SrSiN2(041) [#64] (from the bulk band edges) was studied in ML-HSE06, where its VBM depth below vacuum equals 4.3 eV.

Within ML-r²SCAN+U, the (010) surface of Rb2Fe(SO4)2·6H2O [P21/c] (from the bulk band edges) is found to have a VBM depth below vacuum of 4.7 eV.

Within ML-r2SCAN, SmRh4B4 [#221] (remark: 4f levels left out) is found to have a predicted electronic band gap of 0.0 eV.

Pt(001) on an orthorhombic perovskite-structured YAlO3(100) substrate was studied in ML-r²SCAN+rVV10 (remark: this method failed a lab check), where its work of separation equals 1.6 J/m^2.